Surrogate-model predictions

Al2O3 (R-3c), Se_O with a neighbouring V_O in the -2 charge state, corundum
functional: estimated r2SCAN
migration barrier: 5.13 eV

monoclinic ZrO2, P_Zr-Sr_Zr pair
functional: surrogate HSE06
neutral binding energy: 4.09 eV

low quartz (SiO2), 1NN complex of Ag occupying one Si site with Mg at a site normally held by Si
functional: surrogate HSE06
remark: shallow levels aren't counted
transition level above valence band (+1/0): 0.76 eV

zinc-blende SiGe (F-43m), nearest-neighbor pair of substitutional boron on the silicon sublattice and an aluminum atom occupying a silicon site, an ordered alloy
functional: ML-HSE06
fixed-charge binding energy (q = -2): -0.28 eV

2H-WSe2, P_W-Ti_W complex
functional: ML-predicted HSE06
neutral complex dissociation energy: 0.56 eV

Si, defect pair of a substitutional Te dopant and vanadium at an interstitial site
functional: surrogate HSE06 hybrid DFT
binding energy Eb (isolated defects minus complex) for (Te_Si-vanadium_i)^{0} formed from Te_Si^{0} + vanadium_i^{0}: 0.98 eV

rutile GeO2 (P42/mnm), Ba on Ge's site next to interstitial Cu
functional: surrogate HSE06
remark: shallow levels aren't counted
transition level below conduction band (+2/+1): 3.26 eV

wurtzite GaN, Si_Ga-Ni_i pair
functional: ML-estimated HSE06
binding energy (Fermi level at the conduction band's bottom): 0.05 eV